Neural-network predictions for possibly hypothetical materials (not simulated directly).

When HfTiZrO₆ (space group Pc, monoclinic) is calculated with ML-r2SCAN+U shifted to the HSE06 gap, the birefringence at long wavelengths is 0.10.
When ordered BeSiAs₁.₅P₀.₅ (space group C2, monoclinic) (at T = 300 K) is calculated with ML-r²SCAN, the lattice thermal conductivity (c) is 85 W/(m K).
When Sc12Zn3NiAs4 (space group R-3c) is calculated with ML-r²SCAN, the reflectance (633 nm) is 45 %.
When Al₂Ru₂Mn₂VTa (space group P3m1, trigonal) is calculated with ML-r²SCAN, the rms Fermi velocity is 2.0 ×10⁵ m/s.
When GaRu₃As₂ (space group Pnma, orthorhombic) is calculated with ML-r2SCAN+rVV10, the Young's modulus is 226 GPa.
We ran ML-r²SCAN on InCdSi₃TeAs₁₀ (space group P2₁, monoclinic) and found that its distance to the next conduction band is 0.1 eV.
We ran ML-r2SCAN+SOC on Hg₃Ta₂SeO₄F₁₀ (space group Fdd2, orthorhombic) and found that its r2SCAN gap with the coupling is 3.0 eV.
When PdGaZr₄N₂ (space group P6̄m2, hexagonal) is calculated with ML-r²SCAN, the least unscreened plasma energy over polarisations is 2.2 eV.